tetragonal intermetallic BiZn$_{2}$Pt$_{5}$ [I4/mmm] by ML-r²SCAN -> minimum plasma energy ħω_p 3.57 eV